ML-RPBE predicts that the (1 1 2) surface plane of tetragonal HfFeCu$_{2}$ (space group P-4m2) has an adsorption energy of H by RPBE of -0.64 eV. ML-RPBE gives the (1 1 1) surface plane of cubic NaRh$_{2}$O$_{4}$ (space group Fd-3m) an adsorption energy of O by RPBE of 1.22 eV. ML-RPBE predicts that the (0 0 1) surface plane of tetragonal zirconium trialuminide (space group I4/mmm) has an adsorption energy of C by RPBE of 1.80 eV. ML-RPBE gives the (001) surface of PuCo2Si2 (space group I4/mmm) an adsorption energy of H by RPBE of -0.33 eV. ML-RPBE gives the (112) surface of Rh3S (space group Cmcm) an adsorption energy of CO by RPBE of -1.91 eV. an ML model of the study of adsorption in HSE06 (starting from r2SCAN+rVV10's structures) predicts that the (0 0 1) surface plane of monoclinic RuIr$_{7}$CuAu$_{3}$ (space group C2/m) has an adsorption energy of H by HSE06 of 0.05 eV. ML-RPBE predicts that the (0001) surface plane of hexagonal MnFeGe (space group P6$_{3}$/mmc) has an adsorption energy of H by RPBE of -0.12 eV. ML-RPBE gives the (001) surface of KIn2P2 (space group I4/mmm) an adsorption energy of CO by RPBE of -0.04 eV.